Machine-learning estimates (not simulated directly):

orthorhombic Ag6 Sb1 Sc2 Zn1 (Cmc21)
functional: ML-DFT (r2SCAN)
states at Fermi level: 0.346 per eV per atom